# Learned estimates of DFT results (not first-principles results)

Formula & Space group & System & Theory & Remark & Result \\
\hline
Y$_2$MgO$_4$ (101) & Pnma & - & ML-r²SCAN+rVV10 & - & surface energy per unit area 1.36 J/m^2 \\
PtCdO$_2$ & P4/mmm & - & ML-r²SCAN+U & - & shear modulus G 41.8 GPa \\
HoZn2CuB2Ru3 & #11 & - & ML-r²SCAN & without LO-TO splitting & highest Γ-point phonon frequency 635 cm⁻¹ \\
amorphous Ba0.8Sc0.2O1.1 on GaN & - & - & ML-r²SCAN with hybrid band edges & a learned potential made the glass; this method failed a lab check & CBO (Ba$_{0.8}$Sc$_{0.2}$O$_{1.1}$ relative to GaN) 1.04 eV \\
TiBiAuN (0001) & R-3m & - & ML-r²SCAN & - & surface energy per unit area 0.30 J/m^2 \\
CaIn2TeSe6 & C2/m & (001) surface & ML-r²SCAN+rVV10 & - & surface energy per unit area 0.26 J/m^2 \\
ScAgO2 & R-3m & neutral O vacancy, O-rich & ML-HSE & - & formation energy 4.50 eV \\
Sc$_6$Mg$_5$Ga & Cmmm & - & ML-r²SCAN & - & shear modulus G 33.2 GPa \\
AgAsS & Pnma & - & ML-r²SCAN & - & predicted electronic band gap 0.09 eV \\
SrAg$_2$SnSi (110) & I4mm & - & ML-r²SCAN & - & surface energy per unit area 0.85 J/m^2 \\
cubic NaF(100)/rhombohedral Sb$_2$TeSe$_2$(0001) heterojunction, lattice match 2 & - & - & ML-r²SCAN+rVV10 with HSE06 band edges & - & valence band discontinuity ΔE$_v$ (positive if higher in NaF) -3.57 eV \\
YNi on AlGaN2(000-1) & - & - & ML-r²SCAN with HSE06 band edges & this method failed a lab check & Schottky barrier Φ$_n$ 1.57 eV \\
RbTaNb2O4 & #34 & - & ML-r²SCAN & - & shear modulus G 100 GPa \\
amorphous Nb$_{45}$Sn$_8$Si$_{13}$As$_{34}$ (at.%) & - & - & ML-r²SCAN+rVV10 & a learned potential made the glass & E-modulus 111 GPa \\
NiPtAg & Amm2 & - & ML-r²SCAN & - & ΔH$_f$ 0.00 eV atom⁻¹ \\
SrPdGa$_2$ & Cmcm & - & ML-r²SCAN & - & shear modulus G 26.3 GPa \\
Rh$_6$Cu$_{13}$ & R-3 & - & ML-r²SCAN & - & ΔH$_f$ 0.03 eV atom⁻¹ \\
Cu$_2$B$_2$SeI$_3$ & C2 & copper vacancy (V$_{Cu}$), in the growth that favours it most & ML-r²SCAN with HSE06 band edges & further charges may be stable & defect formation energy with E$_F$ halfway between the VBM and CBM -0.48 eV \\
Ag4Pt3O8 & P-1 & - & ML-r²SCAN & - & average electron effective mass 0.98 m₀ \\
ZnGa$_2$SiAs$_4$ & I-42m & - & ML-HSE & - & predicted electronic band gap 1.70 eV \\
amorphous (ZrO$_2$)$_{0.773}$(Ta$_2$O$_5$)$_{0.141}$(Nb$_2$O$_5$)$_{0.086}$ & - & - & ML-r²SCAN+rVV10 & a learned potential made the glass & E-modulus 120 GPa \\
Tb$_5$Rh$_{19}$P$_{12}$ & P-62m & Rh and Tb on each other's sites, charge: 0 & ML-r²SCAN & - & energy cost of swapping two nearby atoms 3.22 eV \\
MoB contact to GaAs(100) & - & - & ML-r²SCAN & - & interface energy 1.99 J/m^2 \\
Fe$_5$Si$_3$ contact to AlGaN$_2$(0001) & - & - & ML-r²SCAN with HSE06 band edges & this method failed a lab check & Schottky barrier Φ$_n$ 1.70 eV \\
Fe$_2$Ir$_3$Pd$_5$ (110) & P4/mmm & - & ML-r²SCAN & - & workfunction 4.91 eV \\
body-centered cubic niobium & - & dilute Si solute & ML-r²SCAN & - & enthalpy of solution from the pure element -1.10 eV \\
FePSe (12-1) & P2$_1$/c & from the bulk band edges & ML-HSE & - & ionisation energy 5.65 eV \\
a-SiO$_2$/a-HfO$_2$ (oxide layer: 50% Nd + 50% Gd, 3.6×10¹⁴ cations/cm²) & - & - & ML-r²SCAN & a learned potential made the glass; this method failed a lab check; the HfO2 is largely crystalline & ΔV$_{th}$ -0.525 V \\
Ta$_4$Nb$_3$Ni$_6$ & R-3m & - & ML-r²SCAN, quasi-harmonic to first order & - & r²SCAN orientation-averaged coefficient of linear thermal expansion at 300 K 7.4 10⁻⁶/K \\
RaSc$_2$S$_4$ & Pnma & - & ML-r²SCAN & - & total (electronic + ionic) dielectric constant 17.2 \\
Sn$_{0.6}$Ta$_{0.4}$O$_{2.2}$/1L-WSe$_2$ & - & - & ML-r²SCAN with hybrid band edges & a learned potential made the glass; this method failed a lab check & CBO (Sn$_{0.6}$Ta$_{0.4}$O$_{2.2}$ relative to WSe$_2$) -0.80 eV \\
Ba$_8$Ta$_2$Ga$_2$Sn$_2$Bi$_2$O$_{23}$ & C2 & - & ML-GW (G₀W₀@HSE06) & - & predicted electronic band gap 4.44 eV \\